Machine-learning estimates, not calculations

CdAs<sub>2</sub>O<sub>6</sub>(10-11)/TaVO<sub>5</sub>(100); ML-estimated r2SCAN+rVV10; work of separation: 0.24 J/m²
Cu<sub>2</sub>SiSe<sub>3</sub>(010)/BiAlO<sub>3</sub>(11-20); ML-estimated r2SCAN+rVV10; work of separation: 1.33 J/m²
Al<sub>4</sub>C<sub>3</sub>(0001)/SrTe(100); ML-estimated r2SCAN+rVV10; work of separation: 0.45 J/m²
P63/mcm Zr5Si3(10-10) on P4/mmm TiAl(101); ML-estimated r2SCAN+rVV10; work of separation: 3.45 J/m²
Mo<sub>2</sub>N(100)/YPd<sub>3</sub>(100); ML-estimated r2SCAN+rVV10; work of separation: 3.82 J/m²
hexagonal GaN(11-20)/ZnGa<sub>2</sub>S<sub>4</sub>(100); ML-estimated r2SCAN+rVV10; work of separation: 0.5 J/m²
Cu<sub>15</sub>Si<sub>4</sub>(110)/Hf<sub>2</sub>Ge(211); ML-estimated r2SCAN+rVV10; work of separation: 3.45 J/m²
Ce(111) deposited on fluorite-type SrF<sub>2</sub>(111); ML-estimated r2SCAN+rVV10 (remark: this method failed a lab check: a work of adhesion's change between two substrates); work of separation: 0.63 J/m²
P63/mmc PtSn(10-10) on P21/c TaON(100); ML-estimated r2SCAN+rVV10 (remark: this method failed a lab check: work of separation); work of separation: 0.79 J/m²
HoRh(110)/LaLuO<sub>3</sub>(100); ML-estimated r2SCAN+rVV10 (remark: this method failed a lab check: work of separation); work of separation: 1.89 J/m²
YP(100)/LiC(101); ML-estimated r2SCAN+rVV10 (remark: this method failed a lab check: work of separation); work of separation: 0.65 J/m²
Imm2 Cu2SnTe3(010) on Pm-3m FeNi3(110); ML-estimated r2SCAN+rVV10; work of separation: 2.34 J/m²